Machine-learning estimates, not calculations

{"compound": "film of trigonal Li2ZrF6(10-10) on trigonal Mg4Ta2O9(0001)", "method": "surrogate r2SCAN+rVV10", "work of separation W_sep [J/m2]": 0.87}
{"compound": "film of rhombohedral Zr3O(10-11) on hexagonal Tc(0001)", "method": "surrogate r2SCAN+rVV10", "work of separation W_sep [J/m2]": 3.69}
{"compound": "film of fcc Cu(100) on hexagonal AlB2(0001)", "method": "surrogate r2SCAN+rVV10", "work of separation W_sep [J/m2]": 3.48}
{"compound": "film of hexagonal NdGa2(10-12) on SnSe(010) (Cmcm)", "method": "surrogate r2SCAN+rVV10", "remark": "this method failed a lab check: work of separation", "work of separation W_sep [J/m2]": 1.35}
{"compound": "Pm-3m ScPt3(111) on P-6m2 WN(10-10)", "method": "surrogate r2SCAN+rVV10", "work of separation W_sep [J/m2]": 2.11}
{"compound": "film of bcc Mo(100) on tetragonal AgAuF4(100)", "method": "surrogate r2SCAN+rVV10", "remark": "this method failed a lab check: work of separation", "work of separation W_sep [J/m2]": 4.28}
{"compound": "Pm-3m RuAl(110) on Pm-3m UO3(100)", "method": "surrogate r2SCAN+rVV10", "remark": "this method failed a lab check: work of separation", "work of separation W_sep [J/m2]": 1.75}
{"compound": "film of cubic MgSe2(110) on half-Heusler TmNiSb(110)", "method": "surrogate r2SCAN+rVV10", "work of separation W_sep [J/m2]": 1.88}
{"compound": "film of rock-salt HgPo(100) on α-Mg3Sb2(10-11)", "method": "surrogate r2SCAN+rVV10", "remark": "this method failed a lab check: work of separation", "work of separation W_sep [J/m2]": 0.82}
{"compound": "Pm-3m HoRh(110) on Pnma LaInO3(100)", "method": "surrogate r2SCAN+rVV10", "remark": "this method failed a lab check: work of separation", "work of separation W_sep [J/m2]": 2.43}
{"compound": "Be(0001) on Li3PO4(010) (lithiophosphate structure)", "method": "surrogate r2SCAN+rVV10", "remark": "this method failed a lab check: a work of adhesion's change between two substrates", "work of separation W_sep [J/m2]": 0.66}
{"compound": "film of MAX-phase Ti2AlN(0001) on tetragonal Ba2PbO4(001)", "method": "surrogate r2SCAN+rVV10", "remark": "this method failed a lab check: work of separation", "work of separation W_sep [J/m2]": 4.37}
{"compound": "film of C15 YNi2(100) on hexagonal NiSb(10-10)", "method": "surrogate r2SCAN+rVV10", "work of separation W_sep [J/m2]": 2.61}
{"compound": "film of cubic Rb2Se(111) on tetragonal CaHI(001)", "method": "surrogate r2SCAN+rVV10", "work of separation W_sep [J/m2]": 0.16}
{"compound": "film of orthorhombic LaYO3(110) on rhombohedral RbTmO2(0001)", "method": "surrogate r2SCAN+rVV10", "work of separation W_sep [J/m2]": 0.58}
{"compound": "film of cubic Cu3Au(100) on cubic PbS(100)", "method": "surrogate r2SCAN+rVV10", "remark": "this method failed a lab check: work of separation", "work of separation W_sep [J/m2]": 1.58}